tetragonal MgMn4S5 (space group I-4), Mn antisite on the Mg site, under the most favorable growth conditions for the defect / ML-r²SCAN+rVV10 with HSE06 band edges (remark: further charges may be stable) / defect formation enthalpy with the Fermi energy at midgap: -0.07 eV
ZnAlPS (space group R3m), Si on P's site / an ML model of the study of a defect (r²SCAN, against HSE06's band edges, with one trapped carrier's self-interaction removed) (remark: further charges may be stable) / energy of formation of the defect with the Fermi energy at the gap centre, in the growth limit that favours it: 1.21 eV